{"compound": "silicon aluminum scandium oxynitride glass (Si0.86Al0.1Sc0.04O1.197N0.489)", "method": "an ML model of a learned potential", "mass density ρ_m [g cm⁻³]": 2.59}